Hf2N in R-3m
functional: ML-DFT (r2SCAN)
bulk modulus B: 180 GPa

Th3PMg2 in Cmmm
functional: ML-DFT (r2SCAN)
modulus of elasticity in shear: 31.1 GPa